Neural-network predictions for possibly hypothetical materials (not first-principles results).

Mg12Ni16W3O44 (space group C2/m), W interstitial (W_i)
functional: ML-HSE06 hybrid DFT
remark: further charges may be stable
(0/−) acceptor level above the valence band: 2.02 eV

Ba2TiO4 (space group I4/mmm), O migration by the vacancy mechanism, charge: -2, path: the easiest
functional: ML-r2SCAN on a learned potential's paths
diffusion energy barrier: 0.66 eV

C15H13F (space group Cc), O incorporated on the F sublattice (OF)
functional: ML-HSE06 hybrid DFT
remark: further charges may be stable
(+/0) donor level above the valence band: 0.01 eV

ScMgAg10 (space group Pmm2)
functional: ML-r2SCAN meta-GGA
predicted energy band gap: 0.00 eV